Learned estimates of DFT results for real and hypothetical materials (not first-principles results)

Crystal	Symmetry	Theory	Effective mass of holes [m_e]
TlK2Li4Ga7O14	P-1, no. 2	ML-DFT-r2SCAN	8.3
Sr3Ce2ThN6	C2/m	ML-DFT-r2SCAN	1.21
Cs2TcF6	P-3m1, no. 164	ML-DFT-r2SCAN	47
TiMn(O2)2	C2/m	ML-DFT-r2SCAN	3.7
LiCuO(PO4)	Pnma	ML-r2SCAN+U	3.6
Y2MgCd2Se5S	P3m1, no. 156	ML-r2SCAN+rVV10	0.89
Sr8Cu16Ge7SeS32	P1	ML-r2SCAN+rVV10	2.92
Ba3AlP3	Amm2	ML-r2SCAN+rVV10	0.92
Rb2Ca6Sn3Se17	Pbam, no. 55	ML-r2SCAN+rVV10	2.18
KRb2Ge3H9	P1, no. 1	ML-DFT-r2SCAN	1.42
MgRu2O6	P4_2/mnm, no. 136	ML-DFT-r2SCAN	2.41
PtSe2Cl2	C2/m, no. 12	ML-r2SCAN+rVV10	0.86
In2PbTe3	P2_1, no. 4	ML-r2SCAN+rVV10	0.57
Cs2Li2Hf4Hg3Se10	C2/m, no. 12	ML-r2SCAN+rVV10	0.66
Cs2CeSe3	C2/m, no. 12	ML-r2SCAN+rVV10	3.3
BaAu3GaS4	P21/c	ML-DFT-r2SCAN	0.83